formula  symmetry  functional  hydrostatic bulk modulus [GPa]
tetragonal LuAgS$_2$  I4$_1$md, #109  ML-r2SCAN  73
rhombohedral Hf$_2$ZrNiRh$_2$Al$_3$  R3m, #160  ML-r2SCAN  161
tetragonal LuPt$_2$B$_2$C  I4/mmm, #139  ML-r2SCAN  219
AlHf4N3  P63/mmc  ML-r2SCAN  207
orthorhombic Th$_2$Hg$_2$BiSb$_2$F$_8$  Fmm2, #42  ML-r²SCAN+rVV10  55
orthorhombic Mg$_2$Fe$_3$O$_2$(NO$_3$)$_2$(SeO$_3$)$_2$  Cmc2$_1$, #36  ML-r²SCAN+rVV10  62
rhombohedral CuSi$_2$(PO$_4$)$_3$  R$\bar{3}$c, #167  ML-r2SCAN  101
cubic ScV$_2$Al$_{20}$  Fd$\bar{3}$m, #227  ML-r2SCAN  103
tetragonal Hf$_2$U  P4$_2$/mnm, #136  ML-r2SCAN  97
tetragonal Ti$_3$W$_2$  I4/mmm, #139  ML-r2SCAN  167
hexagonal BaIn$_5$  P6/mmm, #191  ML-r2SCAN  37
hexagonal YPt$_4$Ga$_6$  P$\bar{6}$m2, #187  ML-r2SCAN  146
hexagonal LaV$_6$Au$_4$  P$\bar{6}$m2, #187  ML-r2SCAN  116
rhombohedral CaCu$_6$Sn$_8$  R$\bar{3}$, #148  ML-r2SCAN  68
PtScNbO6  P42nm  ML-r2SCAN  221
monoclinic ScTi$_5$Ga$_6$  C2/m, #12  ML-r2SCAN  115